Estimates from a network trained on simulations for known or invented materials (not simulated directly).

ML-r2SCAN+rVV10 run on Al5BiP4 (space group Amm2) finished: formation energy from the elements = -0.52 eV atom⁻¹
ML-r2SCAN run on Gd8Lu7YO24 (space group P-1) finished: formation energy from the elements = -3.77 eV atom⁻¹
ML-r2SCAN+rVV10 run on KZnI3 (space group P1) finished: formation energy from the elements = -1.07 eV atom⁻¹
ML-r2SCAN run on AlPaH6F2 (space group P3) finished: formation energy from the elements = -1.21 eV atom⁻¹